Surrogate-model predictions for possibly hypothetical materials (not first-principles results):

Calculations on Ca3Pt8In [Fdd2, no. 43] with ML-DFT (r2SCAN) yield a bare plasma frequency ωpl of 3.20 eV.